Surrogate-model predictions

Calculations on Fm-3m ZrB12(110) on Fm-3m Li2Se(110) with surrogate r²SCAN+rVV10 (remark: this method failed a lab check: work of separation) yield a work of separation of 1.37 J/m^2.
With surrogate r²SCAN+rVV10, we obtain for TiAl(101)/LaGaO$_{3}$(110) (remark: this method failed a lab check: work of separation) a work of separation of 2.04 J/m^2.
With surrogate r²SCAN+rVV10, we obtain for AgGaTe$_{2}$(110)/As$_{2}$Se$_{3}$(010) a work of separation of 0.29 J/m^2.
With surrogate r²SCAN+rVV10, we obtain for Be(0001)/Ge$_{3}$N$_{4}$(10$\bar{1}$0) (remark: this method failed a lab check: work of separation) a work of separation of 2.49 J/m^2.